Formula; Symmetry; Theory; Result
(201) orthorhombic HfSi₃N₄ surface; Cmmm, No. 65; ML-GGA-PBEsol; work function 3.60 eV
(010) orthorhombic K₄GaAlTa₂O₁₀ surface; Pmc2₁, No. 26; ML-r²SCAN; VBM depth below vacuum 4.57 eV
monoclinic C₁₃H₁₃ClO₃; Cc, No. 9; ML-r²SCAN+rVV10; effective mass of holes 11.5 m_e
(103) tetragonal Hf₄PdCd surface; P4/mmm, No. 123; ML-GGA-PBEsol; surface energy σ 1.82 J m-2